Wherever a method is named below, the value is a machine-learned estimate of what it would give, not a calculation or measurement. Some random noise has been added.

Evaluating the relaxed film-substrate work of separation for tantalum hemicarbide (01-12) covered first with C at 0.64 monolayer coverage and then with palladium(111) (remark: not checked against measurements) with ML-r²SCAN gives about 2.72 J m-2.
At the ML-HSE level, the association energy for neutral defects (energy released on pairing) for a scandium–tellurium defect pair (Sc_Mg–Te_O) in rock-salt MgO is -0.3 eV.
As for Zn on C's site next to interstitial Mo in C (Fd-3m), the pair binding energy (neutral pair from neutral constituents, energy released on pairing) with ML-HSE comes out at 5.46 eV.
Within ML-HSE, the binding energy E_b (energy released on pairing) for neutral defects for Fe on Si's site next to interstitial Ni in 4H-SiC (P63mc) comes to about 2.7 eV.
For reference, the ML-r²SCAN relaxed interfacial work of separation for the platinum(111)/ceria(111) boundary decorated with 11.2 Si atoms per square nanometre (remark: not checked against measurements) is 1.6 J m-2.
Applied to an interface between rhodium and silicon(001) containing interstitial Mn (remark: an idealized interface), ML-r²SCAN gives the segregation energy per dopant atom as -1.7 eV.
